These calculated values have been blurred a little, so none is exact.

Modelling Si₀.₅Ge₀.₅ on (001) Si with Al substitution for either Ge or Si at the interface (incorporated dose: 1.69x10^14 at/cm2) (remark: the alloy is an ordered stand-in) with approximate HSE06, one finds that the energy to transfer the dopant from the Si₀.₅Ge₀.₅ interior to the interface is 0.0 eV.
For reference, the approximate HSE06+SOC valence band offset of Al₀.₅Ga₀.₅As₀.₃₁₂₅P₀.₆₈₇₅ with respect to GaAs for Al0.5Ga0.5As0.3125P0.6875/GaAs on GaAs(001) is about -0.4 eV.
Approximate dielectric-dependent hybrid+SOC | the SrHfO₃/AgNbO₃ heterojunction on KNbO₃(001) (remark: this method failed a lab check: barrier for electrons) | conduction band offset of AgNbO₃ with respect to SrHfO₃ | -2.97 eV
The short answer is that the approximate r2SCAN unrelaxed W_sep for a-Al₂O₃ with a largely disordered Ba metal gate, with 4.5 O/nm² at the interface (remark: a learned potential made the glass) is 3.00 J m-2.
For a system consisting of Pt-vacancy-assisted migration of Pt-site Co in Pt (remark: In r2SCAN the guest polarises the host, so that the supercell has 24 Bohr magnetons at the lowest form, and 20 at the saddle; The program warned of saddle_point at the lowest form or on the highest hop, so an electronic state may not be the lowest), the approximate r2SCAN barrier to long-range migration in three dimensions is 1.41 eV.
Note on As on N's site next to Li on Ga's site in wurtzite GaN (P63mc) (remark: As_N–Li_Ga(+4) can rearrange into a lower defect; As_N–Li_Ga(+4) may not be converged; As_N–Li_Ga can rearrange into a lower defect; a lower state of As_N–Li_Ga(+4) may be missing): metastable (3+/4+) CTL below the CBM with approximate HSE06 is about 2.74 eV.
Approximate r2SCAN puts the 3D migration energy E_m (upper bound) for Taᵢ diffusion in zircon-type O₄SiZr (I4₁/amd, tetragonal, q=+5) at about 2.29 eV.
